{"formula": "Mg2TeSe", "sg": "Cm", "case": "F on Se's site, in the growth that favours it most", "xc": "ML-r²SCAN+rVV10 with HSE06 band edges", "remark": "further charges may be stable", "defect formation enthalpy with the Fermi energy at midgap [eV]": 1.17}
{"formula": "CdP2", "sg": "No. 98", "case": "sulfur-for-phosphorus substitution (S_P), optimal growth conditions for forming the defect", "xc": "ML-r²SCAN with HSE06 band edges", "remark": "further charges may be stable", "defect formation enthalpy with the Fermi energy at midgap [eV]": 1.14}